monoclinic K$_2$TlYO$_4$ (P2/m, No. 10) by ML-r2SCAN+U → low-frequency dielectric constant 14.4
rhombohedral GdNbSiN$_4$ (R-3m, No. 166) by ML-HSE06 → estimated bandgap 0.98 eV
monoclinic BaYCuSe$_3$ (P2$_1$/m, No. 11) by ML-DD-r2SCANH with spin-orbit coupling → estimated bandgap 1.73 eV
monoclinic ordered AgAlTe$_{0.5}$S$_{1.5}$ (C2, No. 5), nickel substitutional on aluminum by ML-HSE06 (remark: further charges may be stable) → (0/-1) level relative to the valence band maximum 0.61 eV
monoclinic Cr$_2$W$_2$O$_9$ (C2/m, No. 12) by ML-HSE06 → electronic contribution to the dielectric constant 4.73
ScBa–amorphous Al$_2$O$_3$ interface by ML-r²SCAN (remark: a learned potential made the glass; this method failed a lab check) → effective work function (EWF) 3.23 eV
Te-As-Sb glass (25 at.% As and 21 at.% Sb, balance Te) by ML-r2SCAN+rVV10 (remark: a learned potential made the glass) → modulus of elasticity 20.7 GPa
aluminum titanium zirconium oxide glass (Al$_{0.84}$Ti$_{0.1}$Zr$_{0.06}$O$_{1.58}$) by ML-r2SCAN+rVV10 (remark: a learned potential made the glass) → mass density ρ$_m$ 3.44 g/cm^3
zirconium scandium germanium boron oxide glass (Sc/(Zr+Sc+Ge+B) = 0.36, Ge/(Zr+Sc+Ge+B) = 0.18, B/(Zr+Sc+Ge+B) = 0.1) by ML-r2SCAN+rVV10 (remark: a learned potential made the glass) → modulus of elasticity 118 GPa
monoclinic Zr$_2$ScGe$_2$(10-1) (C2/c, No. 15) by ML-r²SCAN → meta-GGA (r2SCAN) adsorption energy for *H -1.08 eV
orthorhombic Bi$_2$Al$_4$O$_9$ (Pbam, No. 55), germanium substitutional on bismuth by an ML model of the study of a defect (r2SCAN, against HSE06's band edges, with one trapped carrier's self-interaction removed) (remark: further charges may be stable) → E$_f$(defect) at E$_F$ = (E$_V$ + E$_C$)/2 for the most favorable chemical potentials 1.84 eV
orthorhombic CuWSeO$_6$ (P2$_1$2$_1$2, No. 18), for T = 300 K by ML-r2SCAN+rVV10 → κ$_L$ (isotopically pure) 2.34 W m⁻¹ K⁻¹